At the ML-r2SCAN+rVV10 level, the As_La–La_As double antisite in La₂CuAsS₅ in Cmc2₁ (charge: 0) shows an antisite pair formation energy (nearby sites) of 1.93 eV.
At the ML-HSE06 level, Tm₃O₄ in C2/c (remark: 4f levels left out) shows an estimated band gap of 1.18 eV.
At the ML-r2SCAN+rVV10 level, I41/amd Sn(100) on Fm-3m MgSe(100) (remark: this method failed a lab check) shows a work of separation per unit area of 0.41 J m-2.
According to ML-r²SCAN, diamond(001) contacted by iridium ditelluride has an interface energy E_int of 4.32 J m-2.